1. orthorhombic scandium hafnium tin sulfide (Sc2Hf4Sn3S3) (Ama2): ML-r2SCAN meta-GGA formation enthalpy -1.12 eV atom⁻¹
2. Mo3Lu/ZrO2 gate stack, with 4.5 interfacial O atoms per nm²: ML-r2SCAN meta-GGA (remark: a learned potential made the glass) W_sep (unrelaxed) 3.93 J/m2
3. V2AlC2 (P2/m): ML-r2SCAN meta-GGA estimated bandgap 0.00 eV
4. hexagonal zirconium aluminum boride (Zr2AlB2) (P-6m2), (0001) surface: ML-r2SCAN meta-GGA work function Φ 4.40 eV
5. AuSn4(010) (Ccce) contact to AlInN2(010) (Pmc21) [wurtzite (10-10)]: ML-r²SCAN+rVV10 with HSE06 band edges (remark: this method failed a lab check) n-type Schottky barrier height 0.62 eV
6. BL Li2WS4: ML-r²SCAN+rVV10 (remark: this method failed a lab check) work of separation 0.179 J/m2
7. RbF(100) (Fm-3m)/CaMg2N2(10-11) (P-3m1) stack, fit 2: ML-r²SCAN+rVV10 (remark: this method failed a lab check) work of separation 0.50 J/m2
8. orthorhombic magnesium nickel vanadium oxide (Mg11Ni24VO36) (Cmmm), (331) surface: ML-RPBE E_ads of OH (RPBE) -0.65 eV
9. triclinic nickel tin molybdenum oxide (Ni16Sn15MoO48) (P1): ML-r²SCAN+U mh 16.8 m₀
10. Al8Si25Ti24Zr43 metallic glass: ML-r2SCAN meta-GGA (remark: a learned potential made the glass) density 5.29 g/cm3
11. junction between In0.75Al0.25As0.1875P0.8125 and Al0.25Ga0.75Sb, coherently strained to (110)-oriented InAs0.3125P0.6875: ML-HSE06 + spin-orbit coupling (remark: this method failed a lab check) ΔEc (Al0.25Ga0.75Sb relative to In0.75Al0.25As0.1875P0.8125) 0.44 eV
12. orthorhombic La20As9P2Se9 (Pmm2): ML-r2SCAN meta-GGA bulk resistivity at room temperature 32.3 μΩ-cm